{"compound": "MnRb2H5", "space_group": "No. 123", "method": "ML-r2SCAN meta-GGA", "mean electron mass [electron masses]": 1.1}
{"compound": "rubidium dichromate", "space_group": "No. 2", "method": "ML-r2SCAN meta-GGA", "mean electron mass [electron masses]": 24}
{"compound": "VSiO4", "space_group": "No. 63", "method": "ML-r2SCAN+U", "mean electron mass [electron masses]": 5}
{"compound": "Ca6MnN5", "space_group": "P63/mcm", "method": "ML-r2SCAN meta-GGA", "mean electron mass [electron masses]": 4}
{"compound": "C4H14CdCl2N2O5S", "space_group": "No. 4", "method": "ML-r2SCAN+rVV10", "mean electron mass [electron masses]": 1.1}
{"compound": "AlNa4CsH8", "space_group": "No. 131", "method": "ML-r2SCAN meta-GGA", "mean electron mass [electron masses]": 0.5}
{"compound": "CdMgYAsSe2", "space_group": "No. 4", "method": "ML-r2SCAN meta-GGA", "mean electron mass [electron masses]": 0.6}
{"compound": "ZnH28C28N5O8", "space_group": "No. 7", "method": "ML-r2SCAN+rVV10", "mean electron mass [electron masses]": 13}
{"compound": "AlGaNa2O4", "space_group": "No. 82", "method": "ML-r2SCAN meta-GGA", "mean electron mass [electron masses]": 0.4}
{"compound": "Sn2Np2K3CsTe8", "space_group": "No. 2", "method": "ML-r2SCAN meta-GGA", "mean electron mass [electron masses]": 5}
{"compound": "WSn3O6", "space_group": "No. 173", "method": "ML-r2SCAN+rVV10", "mean electron mass [electron masses]": 1.7}
{"compound": "C18H22MgO14", "space_group": "P-1", "method": "ML-r2SCAN+rVV10", "mean electron mass [electron masses]": 7}